Estimates, from a fitted model

# ML-estimated thermal conductivity [W/(cm K)]
ZnGe0.2Sn0.8As2 | 0.0443
Mo2Cl | 0.123
Mg2RuO4 | 0.060
PInS3 | 0.0151
Cd0.8Be0.2Te | 0.0176
HoV6Ge6 | 0.0485
VCd2Se11 | 0.0080
ZnBiSSe | 0.0087
CrGaSiS4 | 0.0197
RbAg5Te3 | 0.00193
BiAgO2 | 0.0175
AgSb2 | 0.166
Cs2AgFeF6 | 0.0104
Bi2Pt2O5 | 0.0344
Ca0.994Ni0.01Mg0.982Fe0.011Mn0.003Ge2O6 | 0.0498
NaPd | 1.38
NaP2 | 0.0201
Ba0.13Sr0.87SnO3 | 0.0340
Na2Ge2Te5 | 0.0067
Tl2.8Cu0.2VSe4 | 0.00310
Zr2Sc2O7 | 0.0249
LaCoSb | 0.0176
BClO | 0.052
cubic Cd0.91Be0.09Te (F-43m, #216) | 0.0209